Approximate values: calculated results with some random noise added.

With approximate r2SCAN, the pairing energy for Be_Al[0] + Hf_Al[+] ⇌ (Be_Al-Hf_Al)[+] (positive if bound) for a Be atom occupying an Al lattice site next to a Hf atom occupying an Al lattice site in wurtzite aluminum nitride (P63mc) is about -0.03 eV.
For a PbI2/HfS2 heterobilayer (remark: this method failed a lab check: barrier for holes), approximate r²SCAN+rVV10 with HSE06 band edges gives the VBO (bottom layer relative to the top layer) as -0.22 eV.
Evaluating the barrier to migration along the (0 0 1) plane for migration of the Ru interstitial in 4H-silicon carbide (net charge 0) with approximate HSE06 gives about 1.66 eV.
For reference, the approximate HSE06+SOC CBO (second layer relative to the first layer) for AlGaP (Al fraction 0.1875)/AlP, strained to GaP (001) is about -0.37 eV.
The approximate HSE06 functional places the Em along [0 1 0] for Y migration by the vacancy mechanism in Al2O3 (C2/m, θ-phase, on Al's site, paired with a vacancy of Al, charge -3) at 3.13 eV.
Entry for Be on Ga's site next to Be on Ga's site in β-Ga2O3 (C2/m): approximate HSE06 pairing energy for neutral defects (positive if bound) = about 0.5 eV.
Applied to LaNbO4(010) (C2/c) on a HfO2(210) (Pca21) substrate, approximate r²SCAN+rVV10 with HSE06 band edges gives the CBO (film relative to the substrate) as -1.6 eV.
